{"formula": "InGaSb2(100) [P-4m2] [zincblende (110)] on top of BaMg2Sb2(0001) [P-3m1]", "xc": "ML-r2SCAN+rVV10 with HSE06 band edges", "valence band lineup (InGaSb2 measured from BaMg2Sb2) [eV]": 0.40}
{"formula": "Ar(100) [Fm-3m] on top of Nb2O5(100) [C2/c]", "xc": "ML-r2SCAN+rVV10 with HSE06 band edges", "valence band lineup (Ar measured from Nb2O5) [eV]": -2.36}
{"formula": "Sc2O3(110) [Ia-3] on top of Si(111) [Fd-3m]", "xc": "ML-r2SCAN+rVV10 with HSE06 band edges", "valence band lineup (Sc2O3 measured from Si) [eV]": -3.81}
{"formula": "P42/nmc HfO2(001) on P63mc CdSe(0001)A", "xc": "ML-r2SCAN+rVV10 with HSE06 band edges", "valence band lineup (HfO2 measured from CdSe) [eV]": -2.95}
{"formula": "I-42d CuInTe2(110) on Pm-3m KHgF3(100)", "xc": "ML-r2SCAN+rVV10 with HSE06 band edges", "valence band lineup (CuInTe2 measured from KHgF3) [eV]": 1.61}
{"formula": "Pbca PdS2(001) on I4/mmm Ca4Sb2O(001)", "xc": "ML-r2SCAN+rVV10 with HSE06 band edges", "valence band lineup (PdS2 measured from Ca4Sb2O) [eV]": -0.59}
{"formula": "KLaTe2(10-14) [R-3m] on top of BaSe3(101) [P-42_1m]", "xc": "ML-r2SCAN+rVV10 with HSE06 band edges", "valence band lineup (KLaTe2 measured from BaSe3) [eV]": 0.30}
{"formula": "BeTe(110) [F-43m] on top of Ba2MgN2(001) [I4/mmm], lattice match 2", "xc": "ML-r2SCAN+rVV10 with HSE06 band edges", "valence band lineup (BeTe measured from Ba2MgN2) [eV]": -1.54}
{"formula": "F-43m ZnS(110) on P4/n SrBr2(001)", "xc": "ML-r2SCAN+rVV10 with HSE06 band edges", "valence band lineup (ZnS measured from SrBr2) [eV]": 0.85}
{"formula": "BeS(110) [F-43m] on top of CsCl(100) [Pm-3m]", "xc": "ML-r2SCAN+rVV10 with HSE06 band edges", "valence band lineup (BeS measured from CsCl) [eV]": 0.62}
{"formula": "BaTe(100) [Fm-3m] on top of HfO2(110) [Fm-3m]", "xc": "ML-r2SCAN+rVV10 with HSE06 band edges", "valence band lineup (BaTe measured from HfO2) [eV]": 2.47}
{"formula": "InSb(100) [F-43m] on top of WSe2(0001) [P6_3/mmc]", "xc": "ML-r2SCAN+rVV10 with HSE06 band edges", "valence band lineup (InSb measured from WSe2) [eV]": 0.92}
{"formula": "ZnV2O6(10-1) [C2/m] on top of GaAs(110) [F-43m]", "xc": "ML-r2SCAN+rVV10 with HSE06 band edges", "valence band lineup (ZnV2O6 measured from GaAs) [eV]": -2.87}
{"formula": "BaCO3(101) [Pnma] on top of MgF2(100) [P4_2/mnm]", "xc": "ML-r2SCAN+rVV10 with HSE06 band edges", "valence band lineup (BaCO3 measured from MgF2) [eV]": 3.81}
{"formula": "SrMnO3(111) [Pm-3m] on top of 6H SiC(0001)B", "xc": "ML-r2SCAN+rVV10 with HSE06 band edges", "valence band lineup (SrMnO3 measured from SiC) [eV]": -1.06}
{"formula": "Fm-3m Na2S(111) on F-43m ZnSe(110)", "xc": "ML-r2SCAN+rVV10 with HSE06 band edges", "valence band lineup (Na2S measured from ZnSe) [eV]": 0.03}
{"formula": "CuGaS2(110) [I-42d] on top of NaCl(110) [Fm-3m], lattice match 2", "xc": "ML-r2SCAN+rVV10 with HSE06 band edges", "valence band lineup (CuGaS2 measured from NaCl) [eV]": 3.20}
{"formula": "BaI2(101) [Pnma] on top of Ag2SO4(001) [Fddd]", "xc": "ML-r2SCAN+rVV10 with HSE06 band edges", "valence band lineup (BaI2 measured from Ag2SO4) [eV]": 0.36}
{"formula": "P4/nmm SrHBr(001) on F-43m ZnS(110)", "xc": "ML-r2SCAN+rVV10 with HSE06 band edges", "valence band lineup (SrHBr measured from ZnS) [eV]": -0.18}
{"formula": "SnO2(110) [P4_2/mnm] on top of NaBr(100) [Fm-3m]", "xc": "ML-r2SCAN+rVV10 with HSE06 band edges", "valence band lineup (SnO2 measured from NaBr) [eV]": -0.91}
{"formula": "Dy2O2Te(103) [I4/mmm] on top of Ga2O3(100) [C2/m], lattice match 2", "xc": "ML-r2SCAN+rVV10 with HSE06 band edges", "remark": "4f levels left out", "valence band lineup (Dy2O2Te measured from Ga2O3) [eV]": 3.42}
{"formula": "Zr2N2S(0001) [P6_3/mmc] on top of Sr3Ti2O7(001) [I4/mmm]", "xc": "ML-r2SCAN+rVV10 with HSE06 band edges", "valence band lineup (Zr2N2S measured from Sr3Ti2O7) [eV]": 1.70}
{"formula": "P42/mnm RuIn3(001) on R-3m RbTmO2(0001)", "xc": "ML-r2SCAN+rVV10 with HSE06 band edges", "remark": "4f levels left out", "valence band lineup (RuIn3 measured from RbTmO2) [eV]": 0.68}
{"formula": "ZrGeO4(103) [I4_1/a] on top of Si(100) [Fd-3m], lattice match 3", "xc": "ML-r2SCAN+rVV10 with HSE06 band edges", "valence band lineup (ZrGeO4 measured from Si) [eV]": -3.51}